Estimated by a model fitted to DFT

We ran ML-r²SCAN+rVV10 on rhombohedral CuAlO₂(011̄2) on top of cubic CrN(100) and found that its work of separation is 2.7 J/m².